Surrogate-model predictions

At the surrogate r2SCAN+rVV10 level, Fd-3m LiGa(111) on R-3m Ba3V2O8(0001) (remark: this method failed a lab check: work of separation) shows a work of separation of 0.9 J/m². At the surrogate r2SCAN+rVV10 level, NdZn(100) [Pm-3m] covered by Co2MnSi(110) [Fm-3m] shows a work of separation of 3.1 J/m². At the surrogate r2SCAN+rVV10 level, Co2Si(100) [Pnma] covered by WTe2(001) [Pmn21] shows a work of separation of 1.7 J/m². According to surrogate r2SCAN+rVV10, ZrSi2(010) [Cmcm] covered by Cu2SnTe3(010) [Imm2] has a work of separation of 1.7 J/m². According to surrogate r2SCAN+rVV10, CdF2(110) [Fm-3m] covered by CuAlSe2(110) [I-42d] has a work of separation of 1.4 J/m². At the surrogate r2SCAN+rVV10 level, AgYTe2(101) [P-421m] covered by NbAs2(20-1) [C2/m] (remark: this method failed a lab check: work of separation) shows a work of separation of 1.1 J/m². According to surrogate r2SCAN+rVV10, FeAl3Si2(100) [Pbcn] covered by Ag3Sn(001) [Pmmn] has a work of separation of 1.8 J/m². At the surrogate r2SCAN+rVV10 level, P63/mmc Nb2GaC(0001) on Pnma CaSnO3(100) (remark: this method failed a lab check: work of separation) shows a work of separation of 3.8 J/m².